Estimates, from a fitted model

For each compound: ML-estimated heat of formation [eV/at.]; ML-estimated thermal conductivity k [W/(m K)]; ML-estimated modulus of elasticity [GPa]
Rb$_2$Sm$_3$SnI$_{15}$ = -1.3 0.293 15.7
scandium(III) hydride (ScH$_3$) = -0.52 12.3 142
LiNO2 = -1.0 2.54 38.3
Rb$_2$CuH$_2$Br$_2$ = -1.0 0.82 21.3
Ag$_4$H$_2$PdF$_{10}$ = -1.4 0.56 22.1
BaNb$_2$F$_{12}$ = -3.4 1.21 36.7
Y$_4$Ge$_6$Pd$_{23}$ = -0.71 22.4 137
Li2Te4W4O25 = -1.7 3.30 143
FeN$_{0.819}$O$_{0.091}$ = -0.27 15.0 188
aluminium monotelluride (AlTe) = -0.52 7.9 37.1
bromine(V) oxide (Br$_2$O$_5$) = 0.03 2.19 28.3
FeIn4 = -0.02 11.2 96
Er$_2$S$_2$Se = -2.3 3.39 85
LuPd$_2$ = -0.9 24.8 143
CeSnSe$_4$ = -1.2 0.98 51
Tl$_2$PdBr$_4$ = -0.76 0.66 16.3
O9Ru2Si3 (P63/m) = -2.3 6.7 116
ordered Sn$_{0.5}$Si$_{0.5}$O$_2$ = -2.5 19.6 195
LiTi = 0.07 26.0 43.6
Gd$_2$Mn = -0.09 2.89 53
Ag2GdGaSi4O12 = -2.7 1.57 104
OCu$_5$ = -0.26 29.7 104
RbAuI$_4$ = -0.63 0.438 14.2
As$_{0.06}$P$_{0.94}$ = -0.03 9.5 49.7
Cu$_3$C$_2$N$_4$F$_2$ = -0.18 2.18 36.1
Ag$_3$Na(MoO$_4$)$_2$ = -1.5 0.88 44.1
TbBrO = -3.3 3.14 70
Nb$_{0.2}$Ta$_{0.8}$C$_{0.94}$ = -0.75 46.2 501
CuGe3 = 0.04 23.4 105
SrBi2O4 = -1.8 1.76 48.6
C$_3$Rh$_4$ = 0.08 15.4 199
AsCI = 0.70 3.89 15.6